BaSrAt₄ [C2/m]; ML-r²SCAN+rVV10; electron effective mass m* 0.43 m_0
KCuH2F8 [C2/m]; ML-r2SCAN; electron effective mass m* 6.9 m_0